- amorphous As90La10 oxide: ML-DFT (r2SCAN) (remark: a learned potential made the glass) formation energy E_f -1.96 eV/atom
- Li2MgTi3O8 (P4332), (100) surface: ML-r2SCAN+rVV10 E_vac − E_VBM 6.49 eV
- cubic Cs(100) deposited on cubic BN(110): ML-r2SCAN+rVV10 with HSE06 band edges (remark: this method failed a lab check) n-SBH 1.20 eV
- Cu2MgIn2S5(0 1 0) (Cm), from the bulk band edges: ML-r2SCAN+rVV10 E_vac − E_VBM 4.97 eV
- amorphous Si–Lu–O–N (35.8 at.% Si, 5.4 at.% Lu, 17.1 at.% O and 41.8 at.% N): ML-r2SCAN+rVV10 (remark: a learned potential made the glass) gravimetric density 3.76 g/cc
- Ta3Ga (P42/n), (110) surface: ML-DFT (r2SCAN) r2SCAN-calculated hydrogen adsorption energy ΔE_H -1.00 eV
- Ru2GaAlSi (I4mm): ML-DFT (r2SCAN) bulk modulus 213 GPa
- amorphous AsTeSe (atomic ratio As:Te:Se = 62:18:20): ML-r2SCAN+rVV10 (remark: a learned potential made the glass) ΔEf 0.08 eV/atom
- Fr4ICl3 (Cmmm), Cl–I antisite pair, charge: 0: ML-r2SCAN+rVV10 formation energy of a close antisite pair -0.13 eV
- SrAuSb (I41md), (110) surface: an ML model of the study of adsorption in HSE06 (starting from r2SCAN's structures) nitrogen adsorption energy calculated with the HSE06 hybrid functional 1.52 eV
- amorphous Ni44Si35W21: ML-DFT (r2SCAN) (remark: a learned potential made the glass) ΔEf -0.20 eV/atom
- U2O4F (R-3m): ML-DFT (r2SCAN) estimated energy gap 0.06 eV
- Pd3Zn2As (Pnma), (031) surface: ML-RPBE DFT-RPBE CH3 adsorption energy 1.03 eV
- CaCrAu3F14 (P1): ML-hybrid DFT (HSE06) estimated energy gap 3.40 eV
- Ba0.5Pb0.5HfO3/AgNbO3 on CaZr0.5Ge0.5O3(001): an ML model of a dielectric-dependent hybrid + spin-orbit coupling (remark: this method failed a lab check) band offset VBM(Ba0.5Pb0.5HfO3) − VBM(AgNbO3) -0.24 eV
- Cu(111) bonded to MgGa2O4(001) (spinel type): ML-r2SCAN+rVV10 with HSE06 band edges n-SBH 1.66 eV
- Ca2Ni2Al (Immm): ML-r2SCAN+rVV10 shear modulus G 31.8 GPa
- Cs3Na2SnP3 (P21/c), temperature: 300: ML-r2SCAN+rVV10 average lattice thermal conductivity κL at room temperature without isotope scattering (Boltzmann transport equation, r2SCAN) 0.63 W m⁻¹ K⁻¹
- C6H18F2O6P2Pd (Cc): ML-r2SCAN+rVV10 estimated energy gap 3.18 eV
- SeNi4P2(0 1 0) (Cmmm): ML-DFT (r2SCAN) CO adsorption energy (r2SCAN) -0.71 eV
- β-Al1.5Ga0.5O3/β-Al1.25Ga0.75O3 on β-Al0.25Ga1.75O3(001): an ML model of a dielectric-dependent hybrid + spin-orbit coupling (remark: this method failed a lab check) band offset CBM(β-Al1.25Ga0.75O3) − CBM(β-Al1.5Ga0.5O3) -0.18 eV
- amorphous Mg–Si–Ta–O–N (20.9 at.% Mg, 20.1 at.% Si, 2.6 at.% Ta, 33.8 at.% O and 22.5 at.% N): ML-DFT (r2SCAN) (remark: a learned potential made the glass) formation energy E_f -2.14 eV/atom
- gallium tantalate (Pbca): ML-hybrid DFT (HSE06) estimated energy gap 4.84 eV
- CaGa2Te4 (I-4): ML-DFT (r2SCAN) shear modulus G 7.7 GPa
- Mg2TeS (I-42d), P on S's site, in the growth that favours it most: ML-r2SCAN+rVV10 with HSE06 band edges (remark: further charges may be stable) formation energy (EF = Eg/2) 0.78 eV
- amorphous GeSiAsTe (atomic ratio Ge:Si:As:Te = 32:35:13:20): ML-r2SCAN+rVV10 (remark: a learned potential made the glass) ΔEf 0.12 eV/atom
- Na2AgP (Cmcm): ML-DFT (r2SCAN) optical permittivity ε_opt 8.8
- nickel chromite (P3m1): ML-r2SCAN+U and HSE06 low-frequency dielectric constant 10.0
- Mg3CdTe4 (P-4m2), Ba on Cd's site, in the growth that favours it most: ML-r2SCAN+rVV10 with HSE06 band edges (remark: further charges may be stable) formation energy (EF = Eg/2) 1.61 eV
- P-3m1 Ta2C(0001) on I-42d CuGaS2(110): ML-r2SCAN+rVV10 (remark: this method failed a lab check) work per unit area to separate the interface into two free surfaces 2.95 J m⁻²
- CsLiTe (Pmma), (001) surface: ML-r2SCAN+rVV10 E_vac − E_VBM 2.76 eV
- Sr2La2O5 (Pbcn): ML-DFT (r2SCAN) shear modulus G 38.4 GPa